## LaNbO<sub>4</sub> (P2/c)
ML-r2SCAN+rVV10 results
isotope-pure κ<sub>ph</sub> at T = 300 K, averaged over directions (BTE, r2SCAN): 6.0 W/mK

## Li<sub>10</sub>CaO<sub>12</sub> (I-43m)
ML-r²SCAN results
effective hole mass: 4.8 mₑ

## Mg<sub>6</sub>Zn<sub>8</sub>Ti<sub>9</sub>O<sub>32</sub> (R-3m), neutral vacancy on the O sublattice, O-rich growth conditions
ML-HSE results
formation energy E<sub>f</sub>: 4.74 eV

## PdCoIrZn (F-43m)
ML-r²SCAN results
estimated energy band gap: 0.00 eV

## ThSiPdRh (Fm-3m), neutral vacancy on the Pd sublattice, Pd-rich growth conditions
ML-r²SCAN results
formation energy E<sub>f</sub>: 0.88 eV

## Zn<sub>0.5625</sub>Cd<sub>0.25</sub>Mg<sub>0.1875</sub>Te/MgS<sub>0.625</sub>Se<sub>0.375</sub> interface grown on In<sub>0.75</sub>Al<sub>0.25</sub>As(001)
ML-HSE06+SOC results
remark: this method failed a lab check
conduction band offset of the second layer with respect to the first layer: -0.07 eV

## Na<sub>8</sub>HfNb<sub>7</sub>O<sub>24</sub> (R3m), neutral vacancy on the O sublattice, O-rich growth conditions
ML-r²SCAN results
formation energy E<sub>f</sub>: -0.25 eV

## La<sub>2</sub>AlWN<sub>5</sub> (Imm2)
ML-r2SCANh results
estimated energy band gap: 2.03 eV

## SrAl2S4 (Fddd), interstitial S, in the growth that favours it most
ML-r2SCAN with HSE06 band edges results
remark: further charges may be stable
formation energy with the Fermi level at midgap: 0.92 eV

## Sc<sub>2</sub>Hf<sub>3</sub>Si<sub>4</sub> (P2<sub>1</sub>/c)
ML-r2SCAN+rVV10 results
E<sub>f</sub>: -0.90 eV atom⁻¹

## Nd<sub>16</sub>InPt<sub>7</sub>Se<sub>32</sub> (P-43m)
ML-r²SCAN results
shear modulus G: 20.6 GPa

## SrLaGaTiO<sub>6</sub> (R3), (10-11) surface plane, from the bulk band edges
ML-HSE results
ionization energy: 6.41 eV